Compound	Space group	System	Functional	Remark	Result
MgFe5Ni5Ir	P-1	-	ML-r2SCAN	-	predicted band gap 0.00 eV
BaBi12Sc10ZrO36	P1	-	ML-r²SCANh	-	predicted band gap 3.82 eV
Ca3ICl5(10-1) slab	C2/m	-	ML-r²SCAN+rVV10	-	ionization potential (IP) 7.00 eV
Cs8ZrMo6O24	C2/m	-	ML-r2SCAN	-	bulk elastic modulus 22.3 GPa
Sr in Ni at 700 K	-	-	ML-r2SCAN	-	free energy of grain boundary segregation -2.18 eV
PbSnTeSe	R3m	neutral Te vacancy, Te-rich	ML-r2SCAN	-	defect formation energy 2.10 eV
Cu2MgGeSe2S2	Fmm2	Se vacancy, in the growth that favours it most	ML-r²SCAN with HSE06 band edges	further charges may be stable	formation energy with the Fermi level at midgap 1.69 eV
C5H5ON3	P-1	point defect O_i	ML-DD-RSH-CAM	further charges may be stable	E(0/1+) - E_VBM 1.44 eV
Rb2MgF4(104) slab	I4/mmm	from the bulk band edges	ML-r2SCAN	-	ionization potential (IP) 7.33 eV
Rb3NpHg2I3Br6	P-1	-	ML-r²SCAN+rVV10	-	effective mass of electrons 18.6 m_e
SrRuTaO6	P312	neutral point defect v_O, oxygen-rich environment	ML-r2SCAN	-	defect formation energy 3.49 eV
a-Si0.46Al0.36Y0.18O1.73	-	-	ML-HSE06	a learned potential made the glass	predicted gap with tail states 5.70 eV